Compound  Space group  System  Theory  Remark  Result
CdPb on a ZrO2 substrate  -  -  ML-DFT (r2SCAN)  a learned potential made the glass; this method failed a lab check  effective work function 4.00 eV
MgNi3Ga2  P63/mmc  (10-11) surface plane  ML-DFT (r2SCAN)  -  work function 4.06 eV